## ZrVAl6 (P4/mmm)
ML-DFT (r2SCAN) results
reflectance (550 nm): 52.8 %

## Ba2In3 (Cmcm)
ML-DFT (r2SCAN) results
reflectance (550 nm): 48.0 %

## LaPd2Al5 (Immm)
ML-DFT (r2SCAN) results
reflectance (550 nm): 58.1 %

## Sr2Ni2GeN (Immm)
ML-DFT (r2SCAN) results
reflectance (550 nm): 45.8 %

## Zr7Zn2SiMo2 (P-62m)
ML-DFT (r2SCAN) results
reflectance (550 nm): 54.6 %

## GaRhPt2 (Cmmm)
ML-DFT (r2SCAN) results
reflectance (550 nm): 62.8 %

## TaAl2Ga (Pm-3n)
ML-DFT (r2SCAN) results
reflectance (550 nm): 51.3 %

## Sr3Zn3BPt6Au3 (P-6m2)
ML-DFT (r2SCAN) results
reflectance (550 nm): 55.2 %